# Properties predicted by machine learning for real and hypothetical materials

Within ML-r2SCAN, Al3 Ir2 Ru1 Zr3 (Amm2) is found to have a (ρλ)_max (worst transport axis) of 28.9 ×10⁻¹⁶ Ω m². Within ML-r2SCAN, Mn1 Rh1 Sn1 Zn1 (I-4m2) is found to have a (ρλ)_max (worst transport axis) of 25.0 ×10⁻¹⁶ Ω m². Within ML-r2SCAN, In1 Ni1 P1 (P-62m) is found to have a (ρλ)_max (worst transport axis) of 19.5 ×10⁻¹⁶ Ω m². Within ML-r2SCAN, SrZr2Zn14Cu2Sn2Rh4 (P1) is found to have a (ρλ)_max (worst transport axis) of 36.6 ×10⁻¹⁶ Ω m². Within ML-r2SCAN, In4 Mg2 Pd3 (C2/m) is found to have a (ρλ)_max (worst transport axis) of 19.2 ×10⁻¹⁶ Ω m². BaCu3As2 (C2/m) was studied in ML-r2SCAN, where its (ρλ)_max (worst transport axis) equals 67 ×10⁻¹⁶ Ω m². Within ML-r2SCAN, Ge2 Rh3 Ta1 (P4/mmm) is found to have a (ρλ)_max (worst transport axis) of 15.9 ×10⁻¹⁶ Ω m². Within ML-r²SCAN+rVV10, Ge1 S1 Ta1 Te1 (C2) is found to have a (ρλ)_max (worst transport axis) of 107 ×10⁻¹⁶ Ω m². Within ML-r2SCAN, Nb1 Pd3 Zn2 (P4/mmm) is found to have a (ρλ)_max (worst transport axis) of 14.0 ×10⁻¹⁶ Ω m². Ag2 Au4 Ba1 Sn1 (R-3m) was studied in ML-r2SCAN, where its (ρλ)_max (worst transport axis) equals 54 ×10⁻¹⁶ Ω m². Within ML-r2SCAN, Cu9 Ge3 Pt10 (R32) is found to have a (ρλ)_max (worst transport axis) of 22.7 ×10⁻¹⁶ Ω m². Within ML-r2SCAN, Al2 Gd1 Rh1 Zn3 (P1) is found to have a (ρλ)_max (worst transport axis) of 28.8 ×10⁻¹⁶ Ω m². Within ML-r2SCAN, C2 La1 W1 (Pnma) is found to have a (ρλ)_max (worst transport axis) of 35.6 ×10⁻¹⁶ Ω m². Within ML-r2SCAN, Co1 Ru1 Sc1 Ti1 (P4mm) is found to have a (ρλ)_max (worst transport axis) of 25.7 ×10⁻¹⁶ Ω m². Within ML-r2SCAN, Sc3Co8Sn (P3m1) is found to have a (ρλ)_max (worst transport axis) of 20.4 ×10⁻¹⁶ Ω m². Within ML-r2SCAN, Sc9SiSe5S3 (P-3c1) is found to have a (ρλ)_max (worst transport axis) of 34.0 ×10⁻¹⁶ Ω m². Within ML-r2SCAN, TmZn12 (I4/mmm) is found to have a (ρλ)_max (worst transport axis) of 19.5 ×10⁻¹⁶ Ω m². Cu1 Mg2 Ni2 (P4/mbm) was studied in ML-r2SCAN, where its (ρλ)_max (worst transport axis) equals 16.1 ×10⁻¹⁶ Ω m². Within ML-r2SCAN, Nd1 Pd2 Pt2 Sc5 (P4/mmm) is found to have a (ρλ)_max (worst transport axis) of 29.0 ×10⁻¹⁶ Ω m². Within ML-r2SCAN, Ag4 Au1 Sn1 (C2/m) is found to have a (ρλ)_max (worst transport axis) of 13.7 ×10⁻¹⁶ Ω m². Ga2 In3 Sc1 (P-3m1) was studied in ML-r2SCAN, where its (ρλ)_max (worst transport axis) equals 15.1 ×10⁻¹⁶ Ω m². Within ML-r²SCAN+rVV10, Ag2GaSiSe4 (I-4) is found to have a (ρλ)_max (worst transport axis) of 58 ×10⁻¹⁶ Ω m². Within ML-r2SCAN, Au1 Ga2 Zn2 (C2/m) is found to have a (ρλ)_max (worst transport axis) of 15.3 ×10⁻¹⁶ Ω m². Ga3 Pt1 V12 (Pmmm) was studied in ML-r2SCAN, where its (ρλ)_max (worst transport axis) equals 22.6 ×10⁻¹⁶ Ω m². Al1 Ta1 Zn2 (P4/mmm) was studied in ML-r2SCAN, where its (ρλ)_max (worst transport axis) equals 17.1 ×10⁻¹⁶ Ω m². Al1 Ba4 P4 (P42/nmc) was studied in ML-r²SCAN+rVV10, where its (ρλ)_max (worst transport axis) equals 48.3 ×10⁻¹⁶ Ω m². Cu1 Pd1 Si1 (Fmmm) was studied in ML-r2SCAN, where its (ρλ)_max (worst transport axis) equals 15.6 ×10⁻¹⁶ Ω m². C8 Nb6 Sc1 Ta1 (Aea2) was studied in ML-r2SCAN, where its (ρλ)_max (worst transport axis) equals 14.5 ×10⁻¹⁶ Ω m². Cu1 Pr1 Si1 (P63/mmc) was studied in ML-r2SCAN, where its (ρλ)_max (worst transport axis) equals 63 ×10⁻¹⁶ Ω m². Within ML-r2SCAN, Cd2 Cr1 Se4 Ta1 (P-6m2) is found to have a (ρλ)_max (worst transport axis) of 111 ×10⁻¹⁶ Ω m². Within ML-r2SCAN, As4 Co3 Ni1 Y2 (P-4m2) is found to have a (ρλ)_max (worst transport axis) of 29.9 ×10⁻¹⁶ Ω m². Within ML-r2SCAN, Au16 Bi1 Ga7 La14 (P4/mbm) is found to have a (ρλ)_max (worst transport axis) of 43.5 ×10⁻¹⁶ Ω m².